Surrogate-model predictions

| Crystal | Case | Theory | Migration barrier [eV] |
|---|---|---|---|
| aluminium nitride | $\mathrm{S_{i}}$ diffusion, doubly positive | ML-estimated r2SCAN meta-GGA | 1.68 |